Within ML-PBEsol, CoPt2Zn8 (#71) is found to have a room-temperature resistivity of 20.3 μΩ-cm.

SrPt2Ge7 (103) (#139) was studied in ML-r2SCAN, where its surface energy equals 0.65 J m-2.

Within ML-r2SCAN, Ge and Sr on each other's sites in Sr6GeO8 (#225) (charge: 0) is found to have a swap energy ΔE_swap for two nearby atoms of 2.99 eV.

Sc2RhTe6 (0001) (#162) was studied in ML-r2SCAN, where its surface energy equals 0.08 J m-2.

Within ML-HSE06 + SOC, a Zn0.5625Cd0.4375Se/Si0.25Ge0.75 heterostructure, (001) orientation, at the in-plane lattice constant of GaAs (remark: this method failed a lab check) is found to have a conduction band offset ΔEc (positive if lower in Zn0.5625Cd0.4375Se) of 0.27 eV.

amorphous 53.1ZrO2-21.1Al2O3-15Ga2O3-10.9HfO2 (mol%) was studied in ML-r2SCAN (remark: a learned potential made the glass), where its total dielectric constant (electronic + ionic) equals 15.9.

Within ML-r²SCAN with HSE06 band edges, Zn vacancy in ZnAl2O4 (Fd-3m) (in the growth that favours it most) (remark: further charges may be stable) is found to have a ΔHf (EF = E_VBM + Eg/2) of 2.29 eV.

Within ML-r²SCAN+rVV10, amorphous As65Zn27W8 oxide (remark: a learned potential made the glass) is found to have a mass density ρm of 4.68 g/cc.

Within ML-r2SCAN, amorphous Zn49Ta24Ge16Mg11 oxide (remark: a learned potential made the glass) is found to have a total dielectric constant (electronic + ionic) of 13.9.

Within ML-r²SCAN+rVV10, amorphous 84HfO2-11SrO-5SiO2 (mol%) (remark: a learned potential made the glass) is found to have an E_form of -3.68 eV atom⁻¹.

Within ML-r²SCAN+rVV10 with HSE06 band edges, a SrBi2Ta2O9(100)/Rb2CaH4(001) heterostructure is found to have a valence band offset ΔEv (positive if lower in Rb2CaH4) of -0.68 eV.

Interstitial H in Ag2W2O7 (P-1) was studied in ML-DD-RSH-CAM (remark: further charges may be stable), where its acceptor ionization energy (0/-) equals 3.54 eV.